These calculated values have been blurred a little, so none is exact

Compound & Space group & System & Method & Remark & Result \\
\hline
orthorhombic Si2N2O & - & 1NN complex of one B atom in place of a host Si atom with a single H interstitial & approximate HSE06 & - & energy lowering upon pairing, B_Si(-1) + H_i(+1) → B_Si–H_i(0) 1.72 eV \\
monoclinic ZrO2 & - & Al on Zr's site next to Sr on Zr's site & approximate HSE06 & the host may rearrange around Al_Zr–Sr_Zr(0); the host may rearrange around Sr_Zr(0) & energy lowering upon pairing, Al_Zr(0) + Sr_Zr(0) → Al_Zr–Sr_Zr(0) 1.43 eV \\
polar orthorhombic HfO2 & - & Sc_Hf-Zr_Hf pair & approximate HSE06 & - & E(+1/0) − E_VBM 0.45 eV \\
hexagonal La2O3 & - & vacancy on the La site & approximate HSE06 & the host may rearrange around v_La(-1) & thermodynamic charge transition level (-1/-3) from the valence band 1.49 eV \\
wurtzite BeO & - & nearest-neighbor pair of a missing Be atom and Li on the Be site & approximate HSE06 & Li_Be–v_Be can rearrange into a lower defect & -2/-3 charge-state transition energy above the VBM 3.53 eV \\
α-Al2O3 & - & C on O's site next to Mg on Al's site & approximate HSE06 & - & binding energy of the -2 complex -0.85 eV \\
fcc Rh & - & interstitial N atom & approximate r2SCAN & - & rate-limiting migration barrier (in all three dimensions) 1.16 eV \\
hexagonal GaN & - & Fe_Ga-O_N pair & approximate HSE06 & - & binding energy of the +1 complex 0.25 eV \\
bulk 2H-WSe2 & - & nearest-neighbor pair of P on the Se site and Cl at a Se site & approximate HSE06 & - & binding energy evaluated at the conduction band's bottom 0.37 eV \\
4H-SiC & - & N on C's site next to interstitial N & approximate HSE06 & N_i can rearrange into a lower defect & binding energy for N_C(+1) + N_i(0) → N_C–N_i(+1) -0.19 eV \\
HfSiO4 & I41/amd & Al on the Si sublattice next to one H atom in an interstitial position & approximate HSE06 & - & binding energy for Al_Si(-1) + H_i(-1) → Al_Si–H_i(-2) 0.13 eV \\
AlN & P63mc & H interstitial, q = +1, wurtzite & approximate r2SCAN & - & migration barrier (within the (0 0 1) plane) 0.77 eV \\
monoclinic Ga2O3 & - & Cl_O-Zn_Ga pair & approximate HSE06 & - & transition level above valence band (+1/0) 0.59 eV \\
Y3Al5O12 & Ia-3d & Cl migration by the interstitial mechanism, garnet, charge +1 & approximate HSE06 & - & hopping barrier for long-range diffusion (in all three dimensions) 1.04 eV \\
Hf0.5Zr0.5O2 in hafnia's polar orthorhombic form, with Hf and Zr in alternate (001) planes & - & substitutional Sc on the Hf site in the first coordination shell of C occupying one O site & approximate HSE06 & - & binding energy (positive if they attract) (C_O(0) + Sc_Hf(-1) → C_O–Sc_Hf(-1)) 0.38 eV \\
quartz-type GeO2 & - & In interstitial with charge +3 & approximate HSE06 & - & migration enthalpy (along [0 0 1]) 0.19 eV \\